# Surrogate-model predictions for possibly hypothetical materials (not first-principles results)

With ML-r²SCAN on a learned potential's paths, we obtain for Ge migration by the vacancy mechanism in TiNi5Ge (P4/mmm) (path: the easiest) an activation barrier for hopping of 2.15 eV.
Calculations on monolayer BiOCl contacted by Ru(0001) with ML-r²SCAN+rVV10 yield a work of adhesion W_adh for rigid separation of 0.58 J/m2.
Calculations on monoclinic BaAgBiSe₃ (P2₁/m) (at 300 kelvin) with ML-r²SCAN+rVV10 yield a phonon thermal conductivity of the isotopically pure crystal of 0.91 W/mK.
With ML-r²SCAN+rVV10, we obtain for a (2 1 0)-oriented orthorhombic TiSb₂ surface (Pnma) a surface energy σ of 0.93 J/m2.
With ML-DFT-r2SCAN, we obtain for LiLuO2 (I41/amd) a shear modulus of 67 GPa.
With ML-r²SCAN+rVV10, we obtain for RbTl2LaS3 (P21/m) (temperature: 300) an isotopically pure average lattice thermal conductivity at 300 K (r2SCAN, BTE) of 0.78 W/mK.
With ML-DFT-r2SCAN, we obtain for monoclinic Cs₈Ca₈Mg₇VO₁₆ (P2₁) a formation energy per atom of -2.23 eV per atom.
Calculations on orthorhombic BaCu₂Ge (Pmmn) with ML-DFT-r2SCAN yield a formation energy per atom of -0.30 eV per atom.